crystal & functional & remark & electron barrier from the first layer into the second [eV] \\
\hline
GaAs/InP0.5625Sb0.4375 on AlSb(001) & ML-HSE06 + spin-orbit coupling & this method failed a lab check & 0.36 \\
MgSe0.1875Te0.8125/Zn0.3125Mg0.6875Te on GaSb(001) & ML-HSE06 + spin-orbit coupling & this method failed a lab check & 0.03 \\
Al$_{0.6875}$Ga$_{0.3125}$As$_{0.375}$P$_{0.625}$–InGaP (In fraction 0.375) heterointerface, (001) orientation, at the in-plane lattice constant of GaAs & ML-HSE06 + spin-orbit coupling & this method failed a lab check & 0.23 \\
InAlP (In fraction 0.8125)–GaAsSb (Sb fraction 0.1875) heterointerface, (001) orientation, at the in-plane lattice constant of InP & ML-HSE06 + spin-orbit coupling & this method failed a lab check & -0.33 \\
AlPSb (Sb fraction 0.3125)–AlGaAs (Al fraction 0.25) heterointerface, (001) orientation, at the in-plane lattice constant of In$_{0.125}$Ga$_{0.875}$As & ML-HSE06 + spin-orbit coupling & this method failed a lab check & 0.19 \\
InGaAs (In fraction 0.125)–AlAs heterointerface, (001) orientation, at the in-plane lattice constant of AlAs$_{0.75}$P$_{0.25}$ & ML-HSE06 + spin-orbit coupling & this method failed a lab check & 0.15 \\
InAsP (P fraction 0.8125)–CdSe heterointerface, (110) orientation, at the in-plane lattice constant of InP & ML-HSE06 + spin-orbit coupling & this method failed a lab check & -0.21 \\
ZnCdS (Zn fraction 0.5)–GaAsP (P fraction 0.375) heterointerface, (001) orientation, at the in-plane lattice constant of GaAs & ML-HSE06 + spin-orbit coupling & this method failed a lab check & 0.43 \\
CdSTe (Te fraction 0.25)–In$_{0.6875}$Al$_{0.3125}$As$_{0.75}$Sb$_{0.25}$ heterointerface, (001) orientation, at the in-plane lattice constant of In$_{0.625}$Al$_{0.375}$As & ML-HSE06 + spin-orbit coupling & this method failed a lab check & 0.22 \\
ZnCdSe (Zn fraction 0.3125)–InAsP (P fraction 0.9375) heterointerface, (001) orientation, at the in-plane lattice constant of GaSb & ML-HSE06 + spin-orbit coupling & this method failed a lab check & 0.00 \\
ZnS/Zn0.5625Cd0.4375Se on GaAs(001) & ML-HSE06 + spin-orbit coupling & this method failed a lab check & -0.56 \\
Zn0.4375Cd0.5625Se/AlAs0.4375Sb0.5625 on InAs0.156P0.844(001) & ML-HSE06 + spin-orbit coupling & this method failed a lab check & 0.87 \\